Calculated results with some random noise added

We ran approximate HSE06 hybrid DFT on the (Al(In)–Mg(In)) defect complex in bixbyite In2O3 [Ia-3] (remark: the host may rearrange around Al_In–Mg_In(+2); the host may rearrange around Mg_In(+1)) and found that its pairing energy for Al(In)[+] + Mg(In)[+] -> (Al(In)-Mg(In))[2+] (positive if bound) is 0.17 eV.

When Ca on Zr's site next to Nb on Zr's site in monoclinic ZrO2 [P21/c] is calculated with approximate HSE06 hybrid DFT, the triple acceptor level (2−/3−) above E_v is 4.9 eV.

When the (Ge(Al)–V(Al)) defect complex in α-Al2O3 [R-3c] is calculated with approximate HSE06 hybrid DFT (remark: Ge_Al–v_Al can rearrange into a lower defect), the acceptor ionization energy (0/−) is 1.57 eV.

We ran approximate r2SCAN meta-GGA on N-vacancy-assisted migration of N-site As in gallium nitride GaN [P63mc] (wurtzite, q = +1) and found that its 3D migration barrier is 4.49 eV.

When the (S(O)–Sn(Ga)) defect complex in β-Ga2O3 is calculated with approximate HSE06 hybrid DFT, the pairing energy for neutral pair from neutral constituents (positive if bound) is -0.17 eV.

We ran approximate HSE06 hybrid DFT on substitutional Au paired with a vanadium interstitial in diamond cubic Si and found that its pairing energy for p-type limit, E_F = E_v (positive if bound) is 0.58 eV.

When the (V(Ca)–F(i)) defect complex in calcium fluoride CaF2 [Fm-3m] is calculated with approximate HSE06 hybrid DFT, the pairing energy for V(Ca)[−] + F(i)[0] -> (V(Ca)-F(i))[−] (positive if bound) is 1.29 eV.

When Sn on Si's site next to interstitial Cu in α-quartz SiO2 [P3221] is calculated with approximate HSE06 hybrid DFT, the double donor level (2+/+) above E_v is 1.89 eV.

When H migration by the interstitial mechanism in Si3N4 [P63/m] (β-phase, charge -1) is calculated with approximate r2SCAN meta-GGA, the ΔE_m ([0 0 1] direction) is 0.88 eV.

We ran approximate HSE06 hybrid DFT on the (C(As)–V(As)) defect complex in zinc-blende GaAs and found that its transition level (2+/0) above E_v is 0.61 eV.

We ran approximate HSE06 hybrid DFT on the (B(Si)–P(Si)) defect complex in sinoite (Si2N2O) and found that its pairing energy for B(Si)[0] + P(Si)[+] -> (B(Si)-P(Si))[+] (positive if bound) is 0.35 eV.

We ran approximate HSE06 hybrid DFT on the (As(Ge)–Sb(Ge)) defect complex in argutite (GeO2) and found that its transition level (2+/0) above E_v is 3.53 eV.

When the (V(O)–V(O)) defect complex in wurtzite BeO is calculated with approximate HSE06 hybrid DFT, the pairing energy for neutral pair from neutral constituents (positive if bound) is 0.27 eV.

We ran approximate HSE06 hybrid DFT on the (Si(Ga)–H(i)) defect complex in CuAu-I ordered InGaAs2 [P-4m2] (alloy in an ordered configuration) (remark: Si_Ga–H_i(+2) can rearrange into a lower defect) and found that its pairing energy for p-type limit, E_F = E_v (positive if bound) is -0.33 eV.

We ran approximate HSE06 hybrid DFT on the (Si(C)–O(i)) defect complex in 4H-SiC and found that its transition level (0/2−) above E_v is 2.71 eV.

We ran approximate HSE06 hybrid DFT on the (Ti(Hf)–Zr(Hf)) defect complex in monoclinic HfO2 and found that its pairing energy for n-type limit, E_F = E_c (positive if bound) is 0.07 eV.